Machine-learning estimates, not calculations

ML-predicted r²SCAN+rVV10 gives Pnnm NiSb2 (010) on R-3m CdCN2 (01-12) (remark: this method failed a lab check: work of separation) an interfacial work of separation of 0.5 J/m^2. ML-predicted r²SCAN+rVV10 predicts that P6/mmm CoSn (10-10) on I-42d CdSiAs2 (110) (remark: this method failed a lab check: work of separation) has an interfacial work of separation of 2 J/m^2.